Surrogate-model predictions

compound  symmetry  system  functional  remark  result
α-Al₂O₃  R-3c  Mn–Ga complex (Mnᵢ–Ga_Al)  ML-estimated HSE06 hybrid DFT  shallow levels aren't counted  transition level above valence band (+1/0) 5.3 eV
2H-Se₂W  P6₃/mmc  Sr–In complex (Sr_W–In_W)  estimated HSE06 hybrid DFT  shallow levels aren't counted  transition level above valence band (-2/-3) 1.22 eV
diamond cubic Si  -  Na–C complex (Naᵢ–Cᵢ)  estimated HSE06 hybrid DFT  shallow levels aren't counted  transition level above valence band (+1/0) 0.59 eV
monoclinic O₂Zr  -  zirconium divacancy (V_Zr–V_Zr)  ML-estimated HSE06 hybrid DFT  shallow levels aren't counted  transition level above valence band (0/-1) 1.71 eV
HfSiO4  I41/amd  Ge on Hf's site next to N on O's site  ML-estimated HSE06 hybrid DFT  shallow levels aren't counted  transition level above valence band (+4/+3) 0.79 eV
wurtzite GaN  -  Y–Be complex (Y_Ga–Be_Ga)  ML-HSE06 hybrid DFT  shallow levels aren't counted  transition level above valence band (0/-1) 0.57 eV
cubic BAs  F-43m  Cd on B's site next to Mg on B's site  ML-estimated HSE06 hybrid DFT  shallow levels aren't counted  transition level above valence band (+1/0) 0.05 eV
zircon (O₄SiZr)  -  Be–Ga complex (Beᵢ–Ga_Si)  surrogate HSE06 hybrid DFT  shallow levels aren't counted  transition level above valence band (+1/-1) 5.36 eV
low quartz (O₂Si)  -  vacancy–Y complex (V_Si–Y_Si)  surrogate HSE06 hybrid DFT  shallow levels aren't counted  transition level above valence band (-3/-5) 6.34 eV
anatase O₂Ti  -  Zr–Al complex (Zr_Ti–Al_Ti)  ML-predicted HSE06 hybrid DFT  shallow levels aren't counted  transition level above valence band (+1/0) 0.7 eV
InGaZnO4  P2/m  Y on In's site next to interstitial F, an ordered alloy  ML-HSE06 hybrid DFT  shallow levels aren't counted  transition level above valence band (+2/+1) 0.02 eV
beta-Ga₂O₃  -  Nb–Al complex (Nb_Ga–Al_Ga)  ML-predicted HSE06 hybrid DFT  shallow levels aren't counted  transition level above valence band (+2/+1) 2.8 eV
alpha-OSn  P4/nmm  Si–C complex (Si_Sn–C_O)  ML-predicted HSE06 hybrid DFT  shallow levels aren't counted  transition level above valence band (+4/0) 0.32 eV
tungstenite (S₂W)  P6₃/mmc  P–Li complex (P_W–Li_W)  ML-predicted HSE06 hybrid DFT  shallow levels aren't counted  transition level above valence band (-2/-3) 1.17 eV
beta-Si3N4  P63/m  Cd on Si's site next to I on N's site  ML-HSE06 hybrid DFT  shallow levels aren't counted  transition level above valence band (+2/+1) 0.4 eV
cubic O₃Y₂  Ia-3  Mn–Ni complex (Mnᵢ–Ni_Y)  ML-predicted HSE06 hybrid DFT  shallow levels aren't counted  transition level above valence band (0/-1) 3.9 eV
2H-MoS₂  P6₃/mmc  Na–C complex (Na_Mo–C_Mo)  surrogate HSE06 hybrid DFT  shallow levels aren't counted  transition level above valence band (0/-1) 0.12 eV
cubic InP  F-43m  Cr–C complex (Crᵢ–C_P)  surrogate HSE06 hybrid DFT  shallow levels aren't counted  transition level above valence band (+1/0) 0.83 eV
rutile SnO2  P42/mnm  P on O's site next to Se on O's site  ML-estimated HSE06 hybrid DFT  shallow levels aren't counted  transition level above valence band (+3/+1) 1.53 eV
cubic O₃Sc₂  Ia-3  Si–Mn complex (Si_Sc–Mn_Sc)  estimated HSE06 hybrid DFT  shallow levels aren't counted  transition level above valence band (0/-1) 4.33 eV
zinc-blende GaAs  F-43m  La on Ga's site next to O on As's site  ML-predicted HSE06 hybrid DFT  shallow levels aren't counted  transition level above valence band (+1/-1) 0.89 eV
diamond (C)  -  Li–K complex (Liᵢ–K_C)  ML-predicted HSE06 hybrid DFT  shallow levels aren't counted  transition level above valence band (+2/+1) 0.28 eV
zinc-blende SeZn  -  W–In complex (W_Zn–In_Zn)  ML-HSE06 hybrid DFT  shallow levels aren't counted  transition level above valence band (+2/+1) 1.22 eV
zinc-blende SiGe  F-43m  Pt on Ge's site next to Se on Ge's site, an ordered alloy  ML-estimated HSE06 hybrid DFT  shallow levels aren't counted  transition level above valence band (+2/+1) 0.21 eV
monoclinic HfO₂  -  Te–F complex (Te_O–F_O)  ML-HSE06 hybrid DFT  shallow levels aren't counted  transition level above valence band (+3/+1) 1.79 eV
sinoite (N₂OSi₂)  -  Hf–B complex (Hf_Si–B_Si)  ML-predicted HSE06 hybrid DFT  shallow levels aren't counted  transition level above valence band (+1/0) 0.35 eV
zinc-blende GaP  -  Co–Si complex (Coᵢ–Si_Ga)  estimated HSE06 hybrid DFT  shallow levels aren't counted  transition level above valence band (+2/+1) 1.35 eV
h-BN  -  P–As complex (P_B–As_B)  surrogate HSE06 hybrid DFT  shallow levels aren't counted  transition level above valence band (+4/+2) 0.57 eV
4H-CSi  -  Sc–S complex (Sc_Si–S_Si)  ML-estimated HSE06 hybrid DFT  shallow levels aren't counted  transition level above valence band (+1/0) 2.31 eV
CaF₂  Fm-3m  Ga–Be complex (Ga_Ca–Be_Ca)  surrogate HSE06 hybrid DFT  shallow levels aren't counted  transition level above valence band (-2/-3) 9.12 eV
α-quartz GeO2  P3121  Y on Ge's site next to interstitial Cr  surrogate HSE06 hybrid DFT  shallow levels aren't counted  transition level above valence band (+1/0) 3.96 eV
wurtzite AlN  -  La–C complex (La_Al–C_N)  estimated HSE06 hybrid DFT  shallow levels aren't counted  transition level above valence band (+3/+1) 0.69 eV